# Output of a DFT surrogate for known or invented materials

[ML-HSE06 with spin–orbit coupling] In0.3125Ga0.6875As0.75P0.25/GaP0.75As0.25 on a (110) AlAs0.9375Sb0.0625 substrate (remark: this method failed a lab check): electron barrier from the first layer into the second = 0.23 eV
[ML-HSE06 with spin–orbit coupling] Ga0.3125Al0.6875As/InP on a (110) GaAs substrate (remark: this method failed a lab check): electron barrier from the first layer into the second = -0.41 eV
[ML-HSE06 with spin–orbit coupling] Ga0.5625In0.4375As/Ga0.8125In0.1875Sb on a (001) InAs substrate (remark: this method failed a lab check): electron barrier from the first layer into the second = 0.74 eV
[ML-HSE06 with spin–orbit coupling] In0.25Ga0.75As0.375Sb0.625/In0.75Al0.25As on InAs0.375P0.625(001) (remark: this method failed a lab check): electron barrier from the first layer into the second = -0.22 eV
[ML-HSE06 with spin–orbit coupling] Ga0.0625Al0.9375Sb/In0.75Al0.25As0.875P0.125 on a (001) Al0.6875Ga0.3125Sb substrate (remark: this method failed a lab check): electron barrier from the first layer into the second = -1.10 eV
[ML-HSE06 with spin–orbit coupling] AlSb/AlSb0.8125As0.1875 on a (001) Zn0.125Cd0.875Se substrate (remark: this method failed a lab check): electron barrier from the first layer into the second = -0.02 eV
[ML-HSE06 with spin–orbit coupling] Ga0.9375In0.0625Sb/Al0.25In0.75P on a (001) InP substrate (remark: this method failed a lab check): electron barrier from the first layer into the second = -0.16 eV
[ML-HSE06 with spin–orbit coupling] GaSb0.3125P0.6875/Al0.625Ga0.375P0.75Sb0.25 on a (001) GaAs substrate (remark: this method failed a lab check): electron barrier from the first layer into the second = -0.29 eV